TaPb2BrF14 (space group P213) by ML-r2SCAN and r2SCAN+rVV10 -> electronic permittivity 2.59
GaZr2TaO8 (space group I-42m) by ML-r2SCAN meta-GGA -> electronic permittivity 5.10
triclinic BrO(SO3)·H2O (space group P-1, #2) by ML-r2SCAN+U+rVV10 and HSE06 -> electronic permittivity 2.85
triclinic Ga2InTlO6 (space group P1, #1) by ML-r2SCAN meta-GGA -> electronic permittivity 4.80
monoclinic Zn2As2O7 (zinc pyroarsenate) (space group C2/m, #12) by ML-HSE06 hybrid DFT -> electronic permittivity 3.33
triclinic W3Mn5O20 (space group P1, #1) by ML-r2SCAN+U and HSE06 -> electronic permittivity 5.21
monoclinic YErO3 (space group C2/c, #15) by ML-HSE06, on the structure from r2SCAN -> electronic permittivity in HSE06 3.53
Cu4ZrO4 (space group P2/c) by ML-HSE06 hybrid DFT -> electronic permittivity 5.53